Learned estimates of DFT results for known or invented materials (not simulated directly)

| compound | symmetry | system | functional | remark | result |
|---|---|---|---|---|---|
| Ga2 O5 Si1 | Pnma | - | ML-r2SCAN+rVV10 | - | estimated energy gap 4.2 eV |
| F4 Mg1 Sr1 | Cmc2_1 | S substituting for F | ML-r2SCAN with HSE06 band edges | further charges may be stable | acceptor level (−1/0) above Ev 4.5 eV |
| Sb (0001)/MgGa2O4 (001) (spinel type) | - | - | ML-r2SCAN+rVV10 with HSE06 band edges | - | ΦBn 1.9 eV |
| As19Sb42Te25In14 glass | - | - | ML-r2SCAN with HSE06's shift | a learned potential made the glass; this method failed a lab check | estimated optical gap E_opt from Tauc extrapolation 0.3 eV |
| Ac2 S3 | Pnma | - | ML-HSE06 | - | clamped-ion dielectric permittivity ε(∞) 5.9 |
| Sr33Si2Sb12Te17 | P-43m | - | ML-HSE06 | - | estimated energy gap 1.4 eV |
| Fe3 Mn1 Ti4 | P4/mmm | (101)-oriented surface | ML-r²SCAN | - | surface energy per unit area 2.6 J m-2 |
| CaAg (001) (Cmcm)/InGaSb2 (100) (P-4m2) [zincblende (110)] | - | - | ML-r2SCAN+rVV10 | this method failed a lab check | interfacial work of separation 1.4 J m-2 |
| Zn5CdAs2O11 | C2/c | at 300 K | ML-r²SCAN | - | monoisotopic lattice thermal conductivity 2.7 W/m-K |
| Al10 Mg1 O16 | R3m | (11-20)-oriented surface, from the bulk band edges | ML-r²SCAN | - | E_vac − E_VBM 7.2 eV |
| a-Ba0.7Zr0.3O1.3/4H-SiC heterojunction | - | - | ML-r2SCAN with hybrid band edges | a learned potential made the glass; this method failed a lab check | conduction band offset (barrier for electrons) -0.1 eV |
| As4 Ga1 Ti3 | Pmmm | (102)-oriented surface | ML-RPBE | - | ΔE_H (RPBE) 0.0 eV |
| CrNi3 | Pm-3m | (111) surface | an ML model of the study of adsorption in HSE06+D4 (starting from r2SCAN's structures) | - | HSE06-D4 adsorption energy of OH -0.8 eV |
| largely disordered LaMg on an a-HfO2 substrate | - | - | ML-r²SCAN | a learned potential made the glass; this method failed a lab check | effective work function 3.3 eV |
| Ge45Si15Sb3Te29S8 glass | - | - | ML-r2SCAN+D3 | a learned potential made the glass | formation energy 0.0 eV atom⁻¹ |
| Ce (111)/Ti2N (110) (anti-rutile type) | - | - | ML-r2SCAN+rVV10 | this method failed a lab check | interfacial work of separation 2.9 J m-2 |
| Be6 Ce5 Cs5 I40 Zn4 | Cc | - | ML-r²SCAN | - | estimated energy gap 1.2 eV |
| Y3AlSe2 | P4/m | - | ML-r2SCAN+rVV10 | - | modulus of elasticity in shear 42 GPa |
| FeNi3 (111) (Pm-3m)/HfO2 (010) (Pbca) | - | - | ML-r2SCAN+rVV10 with HSE06 band edges | this method failed a lab check | ΦBn 1.9 eV |
| Sm (0001) (P6_3/mmc)/PbS (100) (Fm-3m) | - | - | ML-r2SCAN+rVV10 with HSE06 band edges | this method failed a lab check; 4f levels left out | ΦBn 0.0 eV |
| PtTl on an a-HfO2 substrate | - | - | ML-r²SCAN | a learned potential made the glass | work of separation W_sep without relaxation 0.4 J m-2 |
| amorphous Ge33Si10Te57 | - | - | ML-r2SCAN+D3 | a learned potential made the glass | formation energy 0.1 eV atom⁻¹ |
| Mg1 Rh2 Sb1 | Fm-3m | - | ML-r²SCAN | - | intrinsic resistivity at 300 K 24 μΩ·cm |
| Ca1 Hf30 Si32 Sr1 | Amm2 | Hf diffusion via vacancies, path: the easiest | ML-r2SCAN on a learned potential's paths | - | migration barrier 2.9 eV |
| In2 Mn1 O5 | Pnma | - | ML-r2SCAN+U | - | conduction-band effective mass 0.8 m_0 |
| Dy1 Pd1 Sb1 | F-43m | - | ML-r²SCAN | - | clamped-ion dielectric permittivity ε(∞) 16 |
| Al8 Hf3 Sn1 | R3m | - | ML-HSE06 | - | estimated energy gap 0.0 eV |
| InAs0.1875P0.3125Sb0.5/Zn0.1875Cd0.8125Se on GaSb(001) | - | - | ML-HSE06 + spin-orbit coupling | this method failed a lab check | valence band lineup (InAs0.1875P0.3125Sb0.5 measured from Zn0.1875Cd0.8125Se) 1.1 eV |
| Al3 Co9 Cu2 Gd1 La7 | P6/mmm | - | ML-GGA-PBEsol | - | bulk elastic modulus 84 GPa |
| P63/mmc Zn(0001) on R-3m KLaTe2(0001) | - | - | ML-r2SCAN+rVV10 with HSE06 band edges | this method failed a lab check | ΦBn 2.1 eV |
| a-Hf0.7Lu0.3O1.13N0.48/4H-SiC heterojunction | - | - | ML-r2SCAN with hybrid band edges | a learned potential made the glass; this method failed a lab check | conduction band offset (barrier for electrons) 0.1 eV |
| P63mc BeO(11-20) on P2/c InNbO4(110) | - | - | ML-r2SCAN+rVV10 with HSE06 band edges | - | valence band lineup (BeO measured from InNbO4) 0.0 eV |